Estimates from a network trained on simulations (not first-principles results):

crystal  space group  system  theory  remark  result
Al$_{3}$Sc(111)/MoB(110)  -  -  ML-r²SCAN+rVV10  this method failed a lab check  work of separation 3.13 J/m²
Sc2GeTe4  C2/m  Cu on Sc's site  an ML model of the study of a defect (r²SCAN+rVV10, against HSE06's band edges)  further charges may be stable  defect's formation energy in mid-gap, under the growth that favours it 0.26 eV